LiEuAsS4 in No. 40 by ML-r2SCAN meta-GGA → shear modulus of elasticity 18 GPa
YIrGa2 in No. 63 by ML-r2SCAN meta-GGA → shear modulus of elasticity 37 GPa
YSc2Zn4Si4 in No. 71 by ML-r2SCAN meta-GGA → shear modulus of elasticity 64 GPa
Nb4Fe3Ge7 in No. 22 by ML-r2SCAN meta-GGA → shear modulus of elasticity 89 GPa